{"formula": "CdSe0.5625S0.4375/Al0.125Ga0.875As0.1875Sb0.8125 interface grown on InP(001)", "xc": "ML-HSE06 + SOC", "predicted E_g(CdS0.4375Se0.5625) [eV]": 1.59}
{"formula": "In0.625Ga0.375As0.875P0.125/Ga0.25In0.75P interface grown on InP(001)", "xc": "ML-HSE06 + SOC", "predicted E_g(In0.625Ga0.375As0.875P0.125) [eV]": 0.64}
{"formula": "ZnSe0.6875S0.3125/AlP0.1875As0.8125 interface grown on GaAs(001)", "xc": "ML-HSE06 + SOC", "predicted E_g(ZnS0.3125Se0.6875) [eV]": 2.42}
{"formula": "In0.125Al0.1875Ga0.6875As/GaP0.125As0.875 interface grown on Ge(001)", "xc": "ML-HSE06 + SOC", "predicted E_g(In0.125Al0.1875Ga0.6875As) [eV]": 1.35}
{"formula": "Cd0.625Hg0.375Se/In0.6875Ga0.3125As0.4375Sb0.5625 interface grown on GaAs(001)", "xc": "ML-HSE06 + SOC", "predicted E_g(Hg0.375Cd0.625Se) [eV]": 0.63}
{"formula": "Al0.4375Ga0.5625As0.5625P0.4375/Zn0.3125Mg0.6875Se on AlAs0.1875P0.8125(110)", "xc": "ML-HSE06 + SOC", "predicted E_g(Al0.4375Ga0.5625As0.5625P0.4375) [eV]": 1.87}
{"formula": "In0.125Al0.875P/AlAs on InP(001)", "xc": "ML-HSE06 + SOC", "predicted E_g(In0.125Al0.875P) [eV]": 1.54}
{"formula": "CdSe/Zn0.8125Hg0.1875Te interface grown on GaSb(001)", "xc": "ML-HSE06 + SOC", "predicted E_g(CdSe) [eV]": 1.36}
{"formula": "Ga0.875Al0.125P/Hg0.5Mg0.5S0.625Te0.375 interface grown on GaSb(001)", "xc": "ML-HSE06 + SOC", "predicted E_g(Al0.125Ga0.875P) [eV]": 0.422}
{"formula": "ZnSe/Al0.625Ga0.375P0.75Sb0.25 interface grown on Ge(001)", "xc": "ML-HSE06 + SOC", "predicted E_g(ZnSe) [eV]": 2.23}
{"formula": "InAs0.3125P0.6875/Si0.34375Ge0.65625 on InP(001)", "xc": "ML-HSE06 + SOC", "predicted E_g(InAs0.3125P0.6875) [eV]": 1.02}
{"formula": "GaAs/Al0.875In0.125As interface grown on Ge(001)", "xc": "ML-HSE06 + SOC", "predicted E_g(GaAs) [eV]": 1.24}
{"formula": "Ga0.6875In0.3125As/Ga0.25Al0.75As interface grown on AlAs(001)", "xc": "ML-HSE06 + SOC", "predicted E_g(In0.3125Ga0.6875As) [eV]": 0.87}
{"formula": "GaP0.5625As0.4375/Ga0.3125Al0.6875As interface grown on AlP(001)", "xc": "ML-HSE06 + SOC", "predicted E_g(GaAs0.4375P0.5625) [eV]": 1.95}
{"formula": "In0.125Al0.125Ga0.75Sb/InAs0.3125P0.6875 on In0.875Al0.125As(001)", "xc": "ML-HSE06 + SOC", "predicted E_g(In0.125Al0.125Ga0.75Sb) [eV]": 0.67}
{"formula": "Zn0.0625Cd0.9375Te/MgSe0.0625Te0.9375 on CdTe(110)", "xc": "ML-HSE06 + SOC", "predicted E_g(Zn0.0625Cd0.9375Te) [eV]": 1.27}